CFeHfReSc (space group F222); ML-r²SCAN, quasi-harmonic to first order; mean linear thermal expansion coefficient at 300 K from r2SCAN: 6 10⁻⁶/K
O3SScTa (space group P2/c); ML-r²SCAN, quasi-harmonic to first order; mean linear thermal expansion coefficient at 300 K from r2SCAN: 5 10⁻⁶/K
AgAs2Ca (space group Pnma); ML-DFT (r2SCAN); αV/3 at 300 K: 18 10⁻⁶/K
Hf5Ta5Si3B3 (space group R3); ML-r²SCAN, quasi-harmonic to first order; mean linear thermal expansion coefficient at 300 K from r2SCAN: 6 10⁻⁶/K
Ca2LaO6Pa (space group Pc); ML-r²SCAN+rVV10, quasi-harmonic to first order; mean linear thermal expansion coefficient at 300 K from r2SCAN: 9 10⁻⁶/K
AmCr2NaO8 (space group P-1); ML-DFT (r2SCAN); αV/3 at 300 K: 14 10⁻⁶/K
HgZnO2 (space group I-42d); ML-DFT (r2SCAN); αV/3 at 300 K: 5 10⁻⁶/K
Cs2S6Y2Zr (space group C2/m); ML-DFT (r2SCAN); αV/3 at 300 K: 15 10⁻⁶/K
Ce7Ir3S8Ta6 (space group Ibca); ML-DFT (r2SCAN); αV/3 at 300 K: 8 10⁻⁶/K
Mg6O16Sc7 (space group I-43d); ML-DFT (r2SCAN); αV/3 at 300 K: 9 10⁻⁶/K
BeSe4Zn3 (space group I-42m); ML-r²SCAN, quasi-harmonic to first order; mean linear thermal expansion coefficient at 300 K from r2SCAN: 8 10⁻⁶/K
KLiS3Ti (space group C2/c); ML-r²SCAN+rVV10, quasi-harmonic to first order; mean linear thermal expansion coefficient at 300 K from r2SCAN: 24 10⁻⁶/K
Y2Te2S (space group R-3m); ML-r²SCAN, quasi-harmonic to first order; mean linear thermal expansion coefficient at 300 K from r2SCAN: 14 10⁻⁶/K
Cu15Mg3Zr2 (space group Cmmm); ML-r²SCAN, quasi-harmonic to first order; mean linear thermal expansion coefficient at 300 K from r2SCAN: 15 10⁻⁶/K
C2La2Sb (space group C2/c); ML-r²SCAN, quasi-harmonic to first order; mean linear thermal expansion coefficient at 300 K from r2SCAN: 9 10⁻⁶/K
C7Ga2In2Ta11Ti6 (space group P1); ML-r²SCAN, quasi-harmonic to first order; mean linear thermal expansion coefficient at 300 K from r2SCAN: 6 10⁻⁶/K
La6N10Zr3 (space group C2/m); ML-DFT (r2SCAN); αV/3 at 300 K: 10 10⁻⁶/K
Ca3O12V5 (space group Ia-3d); ML-DFT (r2SCAN); αV/3 at 300 K: 8 10⁻⁶/K
CuSiTeTi (space group P4/nmm); ML-r²SCAN, quasi-harmonic to first order; mean linear thermal expansion coefficient at 300 K from r2SCAN: 15 10⁻⁶/K
RuIrB3 (space group P-4m2); ML-r²SCAN, quasi-harmonic to first order; mean linear thermal expansion coefficient at 300 K from r2SCAN: 6 10⁻⁶/K
CaHfN2 (space group R-3m); ML-r²SCAN, quasi-harmonic to first order; mean linear thermal expansion coefficient at 300 K from r2SCAN: 9 10⁻⁶/K
YZn6Rh3Au2 (space group P63mc); ML-r²SCAN, quasi-harmonic to first order; mean linear thermal expansion coefficient at 300 K from r2SCAN: 13 10⁻⁶/K
GaO4Tl (space group P21/c); ML-r²SCAN, quasi-harmonic to first order; mean linear thermal expansion coefficient at 300 K from r2SCAN: 7 10⁻⁶/K
BeSb2 (space group P42/ncm); ML-r²SCAN+rVV10, quasi-harmonic to first order; mean linear thermal expansion coefficient at 300 K from r2SCAN: 7 10⁻⁶/K
Ga3InP4 (space group I-42m); ML-DFT (r2SCAN); αV/3 at 300 K: 5 10⁻⁶/K
CsO6Re2 (space group Cmmm); ML-DFT (r2SCAN); αV/3 at 300 K: 8 10⁻⁶/K
AsSi3Te6 (space group I-43m); ML-r²SCAN+rVV10; αV/3 at 300 K: 15 10⁻⁶/K
CoGeTa (space group P-62m); ML-r²SCAN, quasi-harmonic to first order; mean linear thermal expansion coefficient at 300 K from r2SCAN: 8 10⁻⁶/K
W2SeS3 (space group I4/mmm); ML-r²SCAN+rVV10; αV/3 at 300 K: 7 10⁻⁶/K
Ba4Sr15La (space group P4/mmm); ML-r²SCAN+rVV10, quasi-harmonic to first order; mean linear thermal expansion coefficient at 300 K from r2SCAN: 18 10⁻⁶/K
PdZr2 (space group I4/mmm); ML-DFT (r2SCAN); αV/3 at 300 K: 9 10⁻⁶/K
InAl3Sb4 (space group P-43m); ML-r²SCAN+rVV10; αV/3 at 300 K: 5 10⁻⁶/K